# Properties predicted by machine learning for known or invented materials

Compound, Space group, Case, Method, Result
Na4RuO4, I4/m, -, ML-DFT-HSE06, estimated electronic band gap 2.29 eV
Ag2FeSiTe4, "I-42m, No. 121", "(001) face, from the bulk band edges", ML-DFT-HSE06, E_vac − E_VBM 5.08 eV